Estimated by a model fitted to DFT

Rb₂Se(111) [Fm3̄m]/ZnS(110) [F4̄3m] junction | ML-estimated r2SCAN+rVV10 | work of separation W_sep 0.2 J/m^2
MoO₂(001) [P4₂/mnm]/ErMg(100) [Pm3̄m] junction | ML-estimated r2SCAN+rVV10 | work of separation W_sep 3.9 J/m^2
Pm-3m TmAu(100) on Pnma PtSi(011) | ML-estimated r2SCAN+rVV10 | work of separation W_sep 3.5 J/m^2
HoTl(110) [Pm3̄m]/ScGe(111) [Cmcm] junction | ML-estimated r2SCAN+rVV10 | work of separation W_sep 1.9 J/m^2
ScB₂(101̄1) [P6/mmm]/AlF₃(011̄2) [R3̄c] junction | ML-estimated r2SCAN+rVV10 (remark: this method failed a lab check: work of separation) | work of separation W_sep 0.7 J/m^2
Ta₃N₅(001) [Cmcm]/Sr₂B₂O₅(101) [P2₁/c] junction | ML-estimated r2SCAN+rVV10 | work of separation W_sep 1.7 J/m^2
Cs(110) [Im3̄m]/CuAlO₂(011̄2) [R3̄m] junction | ML-estimated r2SCAN+rVV10 (remark: this method failed a lab check: work of separation) | work of separation W_sep 0.6 J/m^2
ScAlN₂(100) [Pmc2₁] [wurtzite (11-20)]/FeSe₂(010) [Pnnm] junction | ML-estimated r2SCAN+rVV10 | work of separation W_sep 0.7 J/m^2
Tc(0001) [P6₃/mmc]/NaCl(100) [Fm3̄m] junction | ML-estimated r2SCAN+rVV10 (remark: this method failed a lab check: work of separation) | work of separation W_sep 0.5 J/m^2
Nb(111) [Im3̄m]/ZrIr₃(110) [Pm3̄m] junction | ML-estimated r2SCAN+rVV10 | work of separation W_sep 6.4 J/m^2
I4/mcm CuAl2(101) on P63/mmc V2AlC(0001) | ML-estimated r2SCAN+rVV10 | work of separation W_sep 4.1 J/m^2
CuAu₃(100) [Pm3̄m]/Ba₂TiO₄(001) [P2₁/c] junction | ML-estimated r2SCAN+rVV10 (remark: this method failed a lab check: work of separation) | work of separation W_sep 0.8 J/m^2
Li(110) on Si2N2O(010) (sinoite structure) | ML-estimated r2SCAN+rVV10 (remark: this method failed its lab check) | work of separation W_sep 2.5 J/m^2
TiPtGe(110) [F4̄3m]/Sr₃Sn₂O₇(100) [Cmcm] junction | ML-estimated r2SCAN+rVV10 | work of separation W_sep 1.6 J/m^2
SrPd₂(110) [Fd3̄m]/GaAs(110) [F4̄3m] junction | ML-estimated r2SCAN+rVV10 (remark: this method failed a lab check: work of separation) | work of separation W_sep 1.7 J/m^2
P2/c ScTaO4(110) on P3121 GeO2(10-10) | ML-estimated r2SCAN+rVV10 | work of separation W_sep 1.8 J/m^2
Ti(0001) [P6₃/mmc]/ZrTe₂(0001) [P3̄m1] junction | ML-estimated r2SCAN+rVV10 | work of separation W_sep 2 J/m^2
Fm-3m PrH2(111) on Pnma ZrPtGe(101) | ML-estimated r2SCAN+rVV10 | work of separation W_sep 2.1 J/m^2
SrTiO₃(110) [Pm3̄m]/K₂SiF₆(110) [Fm3̄m] junction | ML-estimated r2SCAN+rVV10 | work of separation W_sep 0.5 J/m^2
Zr₂Si(101) [I4/mcm]/Ta₃B₂(111) [P4/mbm] junction | ML-estimated r2SCAN+rVV10 | work of separation W_sep 4.3 J/m^2
ScAl₃(110) [Pm3̄m]/Ba₃V₂O₈(0001) [R3̄m] junction | ML-estimated r2SCAN+rVV10 (remark: this method failed a lab check: work of separation) | work of separation W_sep 0.7 J/m^2
YIr₂(110) [Fd3̄m]/PrAlO₃(112̄0) [R3̄c] junction | ML-estimated r2SCAN+rVV10 (remark: this method failed a lab check: work of separation) | work of separation W_sep 2.2 J/m^2
TiAl(001) [P4/mmm]/Sb₂Te(0001) [P3̄m1] junction | ML-estimated r2SCAN+rVV10 | work of separation W_sep 2.7 J/m^2
Hf(101̄0) [P6₃/mmc]/RhSi(100) [P2₁3] junction | ML-estimated r2SCAN+rVV10 | work of separation W_sep 4 J/m^2